Output of a DFT surrogate for materials that may not exist

At the ML-r2SCAN+U+rVV10, with HSE06's ε∞ level, RbVP2O7 [P21/c] shows a low-frequency dielectric constant of 7.3.

According to an ML model of a dielectric-dependent hybrid with spin–orbit coupling, the BaZr₀.₇₅Ti₀.₂₅O₃–La₀.₅Bi₀.₅LuO₃ heterointerface grown on La₀.₅Bi₀.₅LuO₃(001) (remark: this method failed a lab check) has a barrier height for electrons going from BaZr₀.₇₅Ti₀.₂₅O₃ to La₀.₅Bi₀.₅LuO₃ of 0.70 eV.

At the ML-r2SCAN+rVV10 level, EuCd2As2 [P-3m1] shows a bulk elastic modulus of 58 GPa.

At the ML-r2SCAN+rVV10 level, non-crystalline Ge₅₅Sb₁₅S₃₀ (at.%) (remark: a learned potential made the glass) shows a mass density ρm of 4.56 g/cm^3.

At the ML-r2SCAN+rVV10 with HSE06 band edges level, O vacancy in ZrO3 [P21/m] (in the growth that favours it most) (remark: further charges may be stable) shows a defect formation energy at mid-gap of 0.50 eV.

According to ML-r2SCAN+U, monoclinic NaAgCu₂O₄ [C2/m, no. 12] has an estimated band gap of 0.22 eV.

At the ML-r²SCAN level, Zn on top of InAs (110) shows an energy per unit interface area of 0.60 J/m2.

According to ML-r2SCAN+rVV10 with HSE06 band edges, a vacancy on the tellurium sublattice (V_{Te}) in trigonal Bi₂Mg₂Te₅ [P-3m1, no. 164] (in the growth that favours it most) (remark: further charges may be stable) has a defect formation energy at mid-gap of 1.22 eV.

At the ML-r2SCAN+rVV10 level, a neutral Te vacancy in Ca8MgZn3As4Te6 [Pm] (Te-rich) shows a defect formation enthalpy ΔHf of 4.43 eV.

At the ML-r2SCAN+rVV10 with HSE06 band edges level, a Cu (111) contact on AgGaSe₂ (101) (remark: this method failed a lab check) shows a ΦBn of 0.32 eV.

According to an ML model of a dielectric-dependent hybrid with spin–orbit coupling, β-Al1.5In0.25Ga0.25O3/β-AlScO3 on β-Al0.5Ga1.5O3(010) (remark: this method failed a lab check) has a barrier height for holes going from β-Al₁.₅In₀.₂₅Ga₀.₂₅O₃ to β-AlScO₃ of -0.26 eV.

According to ML-r²SCAN, the (101) surface of Ta4ZnB [P4/nbm] has a vacuum work function of 4.01 eV.